Approximate values from a learned model for real and hypothetical materials (not first-principles results)

formula; space group; system; theory; remark; result
TlNbC2O6; Pna21; (100) surface; ML-DFT-r2SCAN; -; ionization potential 7.1 eV
rhombohedral As2Cd4MgNb2O13; R-3m, No. 166; -; an ML model of an optimally tuned hybrid with spin-orbit coupling; -; predicted band gap 3.7 eV
Pt7Cu/CdSe (0001) Schottky contact; -; -; ML-r2SCAN with HSE06 band edges; this method failed a lab check; electron barrier 0.0 eV
orthorhombic Zn2SnO4 (010) [spinel (110)]/cubic Bi4Si3O12 (110); -; -; ML-r2SCAN+rVV10; this method failed a lab check; work of separation 1.4 J/m²
CaNd2MgGa8Cu4; Amm2; -; ML-DFT-r2SCAN; -; plasma frequency 3.8 eV
alpha-Si4Zr5; -; -; ML-DFT-r2SCAN; -; resistivity at 300 K 85 μΩ cm
trigonal Ca9In14N4Se24Sn3Y4; P3, No. 143; -; ML-G0W0 with spin-orbit coupling; -; predicted band gap 1.1 eV
rhombohedral ClLaO4Tc; R-3, No. 148; (10-11)-oriented surface; ML-DFT-r2SCAN; -; surface energy 0.4 J/m²
crystalline TaPd on an a-HfO2 substrate; -; -; ML-DFT-r2SCAN; "a learned potential made the glass; this method failed a lab check"; effective work function 4.1 eV
cubic Hf-Au compound Hf3Au; Pm-3n, No. 223; (1 1 1)-oriented surface; ML-DFT-r2SCAN; -; work function 3.6 eV
hexagonal AsO16PTa3Th3; P63/mmc, No. 194; -; ML-r2SCAN+U; -; predicted band gap 2.4 eV
orthorhombic MgB7 (011)/tetragonal LaOF (101) heterointerface, coincidence cell 2; -; -; ML-r2SCAN+rVV10 with HSE06 band edges; -; valence offset (film less substrate) 2.4 eV